Machine-learning estimates for possibly hypothetical materials:

| Crystal | Space group | Case | Method | Median heat-carrier lifetime [ps] |
|---|---|---|---|---|
| Eu₄Ga₂O₉ | P2₁/c | 300 K | ML-r2SCAN meta-GGA | 17 |
| ZrVMoIrO₇ | Amm2 | 300 K | ML-r2SCAN+U+rVV10 | 11 |
| SnGeS4 | I-4 | at 300 K | ML-r2SCAN meta-GGA | 18 |
| Mn₃ZnCrFeO₈ | C2 | 300 K | ML-r2SCAN+U | 25 |
| Sr₂Mg₂RhS₂O₂F₃ | I4/mmm | 300 K | ML-r2SCAN meta-GGA | 4 |
| GdTiSbO₆ | P3̄1c | 300 K | ML-r2SCAN meta-GGA | 12 |
| ordered LiMg₀.₅Cd₀.₅P | P4̄m2 | 300 K | ML-r2SCAN+rVV10 | 20 |
| Ac₂WO₆ | P4₂/mnm | 300 K | ML-r2SCAN meta-GGA | 10 |
| RbMgAs | P4/nmm | 300 K | ML-r2SCAN+rVV10 | 12 |
| Ce₃FeGaS₇ | P6₃ | 300 K | ML-r2SCAN meta-GGA | 8 |
| Mg₂Be₆Ga₃CN₇ | P3̄m1 | 300 K | ML-r2SCAN meta-GGA | 8 |
| SbTlS₃ | R3m | 300 K | ML-r2SCAN+rVV10 | 3.0 |
| MnCd2Mo2S7 | Cc | at 300 K | ML-r2SCAN meta-GGA | 22 |
| RbPrSe₂ | R3̄m | 300 K | ML-r2SCAN+rVV10 | 10 |
| LuPaO₄ | P4/mmm | 300 K | ML-r2SCAN meta-GGA | 6 |
| CuZn₂AlS₄ | I4̄2m | 300 K | ML-r2SCAN meta-GGA | 79 |